Approximate values: calculated results with some random noise added.

For a system consisting of the fluorine-zirconium pair (F_O–Zr_Hf) in monoclinic HfO₂ (P2₁/c, no. 14), the approximate HSE06 hybrid DFT pair binding energy (neutral defects, > 0 is attractive) is 0.90 eV.
The approximate HSE06 hybrid DFT result for the metastable (+/0) defect level below the bottom of the conduction band of the chlorine-strontium pair (Cl_O–Sr_Zr) in monoclinic ZrO₂ (P2₁/c, no. 14) (remark: Cl_O–Sr_Zr(+1) has rearranged away from the named sites; the host may rearrange around Cl_O–Sr_Zr(+1)) is 3.81 eV.
Based on approximate r2SCAN meta-GGA, the energy of segregation from the silicon interior to the interface for Be substituting for Ge or Si at the Ge/Si(110) heterointerface (1.59×10¹⁴ cm⁻²) is estimated at about -1.2 eV.
The approximate r2SCAN (VASP, relaxed) change in n-type Schottky barrier height for As substituting for Ge in the amorphous layer at the Ti₀.₅₀(Si,Ge)0.50/Si₀.₅Ge₀.₅ interface (site 1, coordinated by 3 Ti, 1 Ge and 1 Si, sample 16) is 0.0 eV.
Approximate r2SCAN+rVV10 with HSE06 band edges | Ga₂Te₅(100) [I4/m] on TlBiTe₂(0001) [R3̄m] | CBO (Ga₂Te₅ − TlBiTe₂) | about 0.32 eV
Within approximate HSE06 hybrid DFT, the pair binding energy (neutral defects, > 0 is attractive) for the vacancy-hydrogen pair (Vac_O–Hᵢ) in HfSiO₄ (I4₁/amd, no. 141) comes to about 1.98 eV.
With exchange and correlation described by approximate r2SCAN meta-GGA, the E_seg,min for phosphorus in titanium at 600 K is about -0.89 eV.
For amorphous B₀.₅Ga₀.₅O₀.₉₁N₀.₃₉ on Ge (remark: a learned potential made the glass; this method failed its lab check), we find the approximate r2SCAN with hybrid band edges CBO (B₀.₅Ga₀.₅O₀.₉₁N₀.₃₉ − Ge) to be 1.98 eV.
For the yttrium-vacancy pair (Y_Ca–Vac_Ca) in CaF₂ (Fm3̄m, no. 225) (remark: the host may rearrange around Y_Ca–v_Ca(+1)), we find the approximate HSE06 hybrid DFT (+/0) defect level above the top of the valence band to be about 1.24 eV.
The value we adopt for the approximate r2SCAN (VASP, cutoff ev: 450, mesh ang: 32) segregation energy per defect of a Σ27(115) grain boundary in Co with Si for its tight atom is 0.01 eV.
For the segregation energy per defect of a Σ13(320) grain boundary in Mo, second form, with C in hole 1 and C in hole 2, approximate r2SCAN (Ansatz, on a learned potential's structure, grain ang: 15, mesh ang: 32, relaxed ang: 10) yields about -2.83 eV.
With the approximate r2SCAN meta-GGA functional, the E(impurity in Ge) − E(impurity in Si) for P substituting for Ge or Si at the Ge/Si(001) heterointerface (1.69×10¹⁴ cm⁻²) works out to 0.33 eV.
For In migration by the interstitial mechanism in ZnS (F-43m, zinc-blende, charge +3) (remark: In r2SCAN a form with the displaced host atom further from the guest, or the host further rearranged, lies up to 0.3 eV below the lowest compact form), we find the approximate r2SCAN meta-GGA energy barrier for three-dimensional migration to be about 1.5 eV.
For a Re₃Pd gate on amorphous HfO₂ (remark: a learned potential made the glass), the work of separation W_sep without relaxation at the approximate r2SCAN meta-GGA level of theory is 1.7 J/m2.
